Machine-learning estimates for known or invented materials (not calculations).

Formula, Symmetry, Functional, Transverse sound velocity [km s⁻¹]
CoPdSn4, #123, ML-r²SCAN, 2.1
Fe8As2P12Pd, #131, ML-r²SCAN, 4.5
Co2GaSn, #225, ML-r²SCAN, 2.5
MgAu, #221, ML-r²SCAN, 1.8
Y2Fe6Co2Ni3, #63, ML-r²SCAN, 2.9
Ni10H22O4TeSn2, #2, ML-r2SCAN+rVV10, 2.3
Sc6SeS5, #12, ML-r²SCAN, 3.8
half-Heusler LiInSi, -, ML-r²SCAN, 3.3
Gd3LuGe4O14, #166, ML-r²SCAN, 3.9
Sr2Ga3Si, #69, ML-r²SCAN, 3.2
LaNi4Cu12, Im-3, ML-r²SCAN, 2.4
Ba2MgAg3Zn4, #115, ML-r²SCAN, 1.3
SrPdAgZn, R3m, ML-r²SCAN, 1.9
LiSnSe2, P-1, ML-r2SCAN+rVV10, 1.6
Y2CrIn8, #123, ML-r²SCAN, 2.1
Sr4AsSbS2, #10, ML-r2SCAN+rVV10, 2.6
MnGaAs, P63/mmc, ML-r²SCAN, 2.5
K4Co3F10, P-1, ML-r2SCAN+U, 2.7
Tl3Zr2I9, #194, ML-r2SCAN+rVV10, 1.14
Ba6AuIn2N, #4, ML-r²SCAN, 1.4
Mn5Ni24, #217, ML-r²SCAN, 3.1
Sr5SnTe6, #12, ML-r2SCAN+rVV10, 2.2
La4Mn4Zn3Ni3O20, #36, ML-r2SCAN+U, 3.4
Rh4PdIn, #216, ML-r²SCAN, 2.6